KYPtO4 [P63/m, no. 176]; ML-r2SCAN and r2SCAN+rVV10; static permittivity: 9